Estimated by a model fitted to DFT

{"formula": "monoclinic HfO2", "sg": "P21/c", "case": "C on O's site next to Fe on Hf's site", "xc": "surrogate HSE06", "Fermi-level-dependent binding energy at the host's own trapped hole's level [eV]": 0.54}
{"formula": "rutile SnO2", "sg": "P42/mnm", "case": "C on O's site next to interstitial F", "xc": "ML-estimated HSE06", "remark": "shallow levels aren't counted", "energy of the +4/+3 transition above the valence band top [eV]": 1.05}
{"formula": "wurtzite AlN", "sg": "P63mc", "case": "Sn_Al substitution beside hafnium in place of one aluminum atom", "xc": "surrogate HSE06", "remark": "shallow levels aren't counted", "transition level above valence band (-1/-2) [eV]": 5.39}
{"formula": "monoclinic ZrO2", "sg": "P21/c", "case": "single Ta atom replacing Zr next to the Ta-on-Zr substitution", "xc": "estimated HSE06", "pair binding energy for a Fermi level at the conduction band's bottom [eV]": 0.18}
{"formula": "c-Si", "case": "Se in place of one Si atom next to a Mn interstitial", "xc": "estimated HSE06", "binding energy (positive if they attract) (Se_Si(0) + Mn_i(0) → Se_Si–Mn_i(0)) [eV]": 1.05}
{"formula": "ZB GaAs", "case": "Ca on Ga's site next to Si on Ga's site", "xc": "ML-estimated HSE06", "binding energy (positive if they attract) (between neutral defects) [eV]": 1.73}
{"formula": "bulk hexagonal BN", "case": "nearest-neighbor pair of a Ni interstitial and interstitial Co", "xc": "surrogate HSE06", "remark": "shallow levels aren't counted", "+2/+1 level relative to the VBM [eV]": 1.29}
{"formula": "zircon, ZrSiO4", "case": "single La atom replacing Si and a vacant Zr site side by side", "xc": "ML-HSE06", "binding energy (positive if they attract) (La_Si(-1) + v_Zr(-1) → La_Si–v_Zr(-2)) [eV]": 2.42}
{"formula": "C", "sg": "Fd-3m", "case": "Cr_i with charge +1, diamond-cubic", "xc": "ML-predicted HSE06", "migration barrier [eV]": 1.87}
{"formula": "InP", "case": "Re(In) diffusing via V(In) in charge state +1, zinc-blende", "xc": "estimated r2SCAN", "migration energy [eV]": 2.22}
{"formula": "InGaZnO4", "sg": "P2/m", "case": "Al replacing a Ga atom next to a Nb atom occupying an In site, an ordered alloy", "xc": "ML-HSE06", "binding energy when E_F lies at the conduction band's bottom [eV]": 0.04}
{"formula": "rhombohedral LaAlO3", "case": "Ta_Al substitutional defect directly beside a vacancy on the Al sublattice", "xc": "estimated HSE06", "stabilization energy of the pair in Ta_Al(0) + v_Al(-3) → Ta_Al–v_Al(-3) [eV]": 0.24}
{"formula": "wurtzite BeO", "sg": "P63mc", "case": "complex of a single O vacancy and S substituting for O at nearest-neighbour separation", "xc": "estimated HSE06", "binding energy of the pair in charge state +2 [eV]": 0.75}
{"formula": "α-Al2O3", "case": "Mg on Al's site next to Sn on Al's site", "xc": "surrogate HSE06", "complex binding energy with E_F at the valence band's top [eV]": -0.13}
{"formula": "quartz-type GeO2", "case": "interstitially diffusing Ag [+2]", "xc": "surrogate r2SCAN", "diffusion barrier [eV]": 0.25}
{"formula": "TiO2", "sg": "I41/amd", "case": "Mn migration by the interstitial mechanism, anatase, charge +2", "xc": "ML-estimated r2SCAN", "hopping barrier for long-range diffusion [eV]": 0.76}
{"formula": "ZnO", "sg": "P63mc", "case": "Co interstitial with charge +1, wurtzite", "xc": "ML-r2SCAN", "long-range migration barrier [eV]": 0.75}
{"formula": "bixbyite In2O3", "case": "extra, interstitial Na atom beside S in place of one O atom", "xc": "estimated HSE06", "binding energy for S_O(+6) + Na_i(+1) → S_O–Na_i(+7) [eV]": -1.66}
{"formula": "HfZrO4", "sg": "Pc", "case": "Mg on Zr's site next to Sb on Hf's site, an ordered alloy", "xc": "ML-predicted HSE06", "binding energy for E_F pinned at the host's own trapped hole's level [eV]": -0.03}
{"formula": "Co", "case": "Br_Co-V_Co pair, hcp", "xc": "ML-r2SCAN", "migration barrier [eV]": 0.89}
{"formula": "ceria (CeO2)", "case": "Si_Ce-Ni_i pair", "xc": "ML-estimated HSE06", "energy lowering upon pairing, Si_Ce(0) + Ni_i(+3) → Si_Ce–Ni_i(+3) [eV]": 1.33}
{"formula": "orthorhombic Si2N2O", "case": "nitrogen vacancy beside hafnium in place of one silicon atom", "xc": "estimated HSE06", "binding energy (positive if they attract) (Hf_Si(-2) + v_N(-1) → Hf_Si–v_N(-3)) [eV]": 1.05}
{"formula": "hexagonal GaN", "case": "Mn on Ga's site next to N on Ga's site", "xc": "estimated HSE06", "binding energy (positive if they attract) (Mn_Ga(-1) + N_Ga(0) → Mn_Ga–N_Ga(-1)) [eV]": 0.64}
{"formula": "HfSiO4", "sg": "I41/amd", "case": "nearest-neighbour configuration of C on the Si sublattice and the Cd_Hf substitutional defect", "xc": "surrogate HSE06", "reaction energy gain for C_Si(0) + Cd_Hf(-1) → C_Si–Cd_Hf(-1) [eV]": 0.98}